Estimates, from a fitted model

ML-estimated θ_D [K]
Ni4Eu3B4: 330
tetragonal NbSiO (P4/nmm): 576
Ni3Ga2Eu: 320
TaBPd3: 279
Cu0.03Nb0.6Ta0.4S2: 273
CuZrNaO3: 393
ReLa3O7: 376
FeNi2P2: 436
Hf7Cu10: 286
OsSn2 (Pnnm): 289
CuCaSi: 365
Ir4Cu3NaO12: 400
Yb4NdP12: 329
ZnS0.98Te0.02: 338
cubic LaSi12Pt4 (Im-3): 321
AuO4: 210
CePtGe3: 254
Al4Ba5Sb5: 213
IrBi2CuS6: 217
Al2Ca3Si6O18: 680
TbRh3P2: 358
IrCuO2: 314
ZrVGaTaNb: 270
Rh2Pr2Si: 224
Co7C3: 476
Hf2Nd2Te7: 184
PdYSb2: 235
Ta4CdO11: 349
Au2CsS2: 108
ZnNbHf: 288
cubic SnMg2Li (Fm-3m): 304
MoGe: 483